Estimates for ideal, clean interfaces

- LaMg(110)/trigonal Si3N4(10-10) stack: ML-r²SCAN+rVV10 (remark: this method failed a lab check: work of separation) work of separation 2.97 J/m²